Estimates, from a fitted model

For each compound: ML-estimated elastic constant C44 [gigapascals]; ML-estimated atomic volume Ω [Å³]; ML-estimated incompressibility [GPa]
Sn(WO4)2: 29.4 17.04 71
Rb2Cr2InHS9: 10.5 24.2 21.1
Eu0.6Ti0.4: 14.6 32.2 24.5
Mn2.7Co0.3Al2Si3O12: 98 9.75 178
Cd2Yb: 28.0 25.6 48.3
Bi6.59Mo3Se0.41: 30.4 24.9 77
V0.32Ta0.68: 52 16.82 187
Gd2Ti2Se7: 28.4 23.0 66